Machine-learning estimates, not calculations

We ran surrogate HSE06 on B on C's site next to Ta on Si's site in 4H-SiC (remark: shallow levels aren't counted) and found that its 0/-1 level relative to the VBM is 3.12 eV. When Ta on Al's site next to a vacancy of Al in α-Al2O3 is calculated with ML-HSE06 (remark: shallow levels aren't counted), the 0/-1 level, VBM-referenced is 1.23 eV. When S on the O site next to a H atom at an interstitial site in polar orthorhombic HfO2 is calculated with ML-predicted HSE06 (remark: shallow levels aren't counted), the thermodynamic +1/-1 level above the valence band is 4 eV. When substitutional Mg on the Al sublattice next to P substituting for La in rhombohedral LaAlO3 is calculated with estimated HSE06 (remark: shallow levels aren't counted), the energy of the -3/-4 transition above the valence band top is 5.16 eV. We ran ML-estimated HSE06 on the Ca_Si-Sb_Si pair in zinc-blende SiGe (F-43m) (an ordered alloy) (remark: shallow levels aren't counted) and found that its transition level for +1/0 relative to the VBM is 0.16 eV. We ran ML-HSE06 on the carbon interstitial adjacent to the vanadium interstitial in cubic Sc2O3 (remark: shallow levels aren't counted) and found that its transition level above valence band (+2/+1) is 2.96 eV. When I on O's site next to Li on Sn's site in α-SnO (P4/nmm) is calculated with ML-HSE06 (remark: shallow levels aren't counted), the energy of the +1/0 transition above the valence band top is 0.2 eV. We ran ML-predicted HSE06 on F on O's site next to interstitial H in ceria (CeO2) (Fm-3m) (remark: shallow levels aren't counted) and found that its ε(+1/0) referenced to the valence band edge is 3.51 eV.